# Machine-learning estimates for known or invented materials (not simulated directly)

According to ML-r2SCAN+rVV10, FrBiTe2 (No. 194) has a Young's modulus of elasticity of 38.1 GPa. At the ML-r2SCAN+rVV10 level, Cs3Te8MoBr3Cl6 (No. 31) shows a formation energy with SOC of -0.97 eV/atom. According to ML-r2SCAN, Ag3BO3 (No. 167) has a polaron mass for electrons of 1.05 m0. At the ML-r2SCAN level, SrMgAu4Al2 (No. 166) shows a volume-normalised absorption cross-section of a small spherical particle in water over 400–700 nm of 19.1 μm²/μm³. At the ML-r2SCAN+rVV10 shifted to the HSE06 gap level, KMg4Sb3 (No. 123) shows a Δn(λ → ∞) of 0.055. According to ML-r2SCAN+U shifted to the HSE06 gap, MgCoTe2O8 (No. 65) has a zero-frequency electronic refractive index of 2.01. According to ML-r2SCAN + spin-orbit coupling, Y4N2Te3 (No. 14) has a k-linear conduction-band spin-splitting coefficient of 0.0000 eV Å. At the ML-r2SCAN level, ScGa3N4 (No. 8) shows an absolute value of the hydrostatic piezoelectric modulus dh of 0.51 pC/N. At the ML-r2SCAN level, Ba2IrAgZn6 (No. 225) shows an αs (opaque sample) of 55.6 %. According to ML-r2SCAN, TcIrO5 (C2/c) has a largest sphere-integrated spin magnetic moment of 0.24 μ_B. At the ML-r2SCAN+rVV10 level, KBiTe2 (No. 194) shows a cohesive energy of 2.84 eV/atom. At the ML-r2SCAN level, Y9Mg6Fe2Si6 (No. 127) shows a spin polarization ratio at the Fermi level of -8 %.